Crystal & Space group & Theory & Shear modulus [GPa] \\
\hline
Mg$_{2}$Ti$_{3}$Si$_{10}$Ru$_{15}$ & P4/mmm, tetragonal & ML-r2SCAN meta-GGA & 126 \\
Th$_{3}$GeC & Cmcm, orthorhombic & ML-GGA-PBEsol & 44.6 \\